| Crystal | Symmetry | Theory | ε_inf |
|---|---|---|---|
| Cs2SrF4 | Pbam | ML-HSE06 hybrid DFT | 2.11 |